# Neural-network predictions for materials that may not exist

Ti12V6Sb3Te9S8 (I4/mmm) | ML-r2SCAN+rVV10 | estimated electronic band gap E_g with SOC included 0.00 eV
ScSb3O6 (P21/c, monoclinic) | ML-HSE06 | estimated E_g^dir 3.53 eV
CaSr5S6 (C2/m, monoclinic) | ML-r2SCAN+rVV10 | maximum phonon wavenumber 303 cm-1
AuGa4P3 (R3m) | ML-r2SCAN+rVV10 | lowest bare plasma energy over all polarisations 1.03 eV
Fe5B3 (I4/mcm, tetragonal), neutral vacant B site | ML-r2SCAN | total magnetic moment change ΔM upon vacancy formation 0.873 μB
ThTiO4 (P2/c), at 300 K | ML-r2SCAN | lattice contribution to the thermal diffusivity 2.09 mm²/s
Eu3V6Sn3Te16S8 (P-3m1, trigonal) | ML-r2SCAN | P(E_F) 71 %
BaLuGaO4 (P21/m, monoclinic) | ML-r2SCAN shifted to the HSE06 gap | Abbe no. 44.8
Sr2CaU3Zn3O15 (P1, triclinic) | ML-r2SCAN | m_h* (DOS) 4.6 m0
SrRbSb (P63/mmc, hexagonal), vacant Rb site, optimal growth conditions for forming the defect | ML-r2SCAN+rVV10 with HSE06 band edges (remark: further charges may be stable) | defect formation energy at the valence band maximum (q = 0) 0.69 eV
Zr2Mo5 (R-3m, rhombohedral) | ML-r2SCAN | interband contribution to ε_2 at 2 eV 32.6
PtAg2Au6 (C2/m, monoclinic) | ML-r2SCAN | daylight transmission at 10 nm thickness 35.7 %